Estimates for ideal, clean interfaces

We ran estimated r²SCAN+rVV10 on NbPd₃(101) on a Sb₂Te(0001) substrate and found that its ideal work of separation (W_sep) is 3 J m-2.
We ran estimated r²SCAN+rVV10 on discandium carbide (0001) on a cadmium chloride (0001) substrate (remark: this method failed a lab check: work of separation) and found that its ideal work of separation (W_sep) is 2.4 J m-2.
When Ni₅Ge₃(100) on a hafnium diboride (101̄1) substrate is calculated with estimated r²SCAN+rVV10, the ideal work of separation (W_sep) is 4.3 J m-2.
When platinum manganese (001) on a manganese arsenide (101̄0) substrate is calculated with estimated r²SCAN+rVV10, the ideal work of separation (W_sep) is 2.5 J m-2.
We ran estimated r²SCAN+rVV10 on hafnium dihydride (101) on an Ag₂BaGeS₄(001) substrate (remark: this method failed a lab check: work of separation) and found that its ideal work of separation (W_sep) is 1.1 J m-2.
We ran estimated r²SCAN+rVV10 on indium(I) iodide (010) on a boron(011̄2) substrate and found that its ideal work of separation (W_sep) is 1.8 J m-2.
When Pm-3m LuMg(100) on F-43m ZnTe(110) is calculated with estimated r²SCAN+rVV10 (remark: this method failed a lab check: work of separation), the ideal work of separation (W_sep) is 2.1 J m-2.
We ran estimated r²SCAN+rVV10 on niobium diselenide (0001) on a cesium hydride (100) substrate (remark: this method failed a lab check: work of separation) and found that its ideal work of separation (W_sep) is 0.4 J m-2.
When molybdenum mononitride (112̄0) on a trigonal germanium dioxide (101̄0) substrate is calculated with estimated r²SCAN+rVV10 (remark: this method failed a lab check: work of separation), the ideal work of separation (W_sep) is 3.3 J m-2.
When dititanium carbide (111) on a cobalt monosilicide (111) substrate is calculated with estimated r²SCAN+rVV10, the ideal work of separation (W_sep) is 5.1 J m-2.
We ran estimated r²SCAN+rVV10 on P21212 Pd7Se4(010) on R-3 Mo3Te4(01-12) and found that its ideal work of separation (W_sep) is 1.1 J m-2.
We ran estimated r²SCAN+rVV10 on MgPd(100) on a rubidium bromide (110) substrate (remark: this method failed a lab check: work of separation) and found that its ideal work of separation (W_sep) is 0.6 J m-2.